Calculated results with some random noise added

approximate HSE06 hybrid DFT gives the N–Ti complex ($\mathrm{N_{O}}$–$\mathrm{Ti_{Hf}}$) in polar orthorhombic hafnium oxide in Pca2$_1$ (remark: some electrons of N_O–Ti_Hf(-6) may be the host's own; N_O–Ti_Hf(-6) may not be converged) an E$_b$ (positive means attraction) for n-type limit, E$_F$ = E$_c$ of -0.58 eV.
approximate HSE06 hybrid DFT gives P on Si's site next to a vacancy of Si in 4H-SiC in P63mc (remark: P_Si–v_Si can rearrange into a lower defect) a (0/-) defect level above the top of the valence band of 1.63 eV.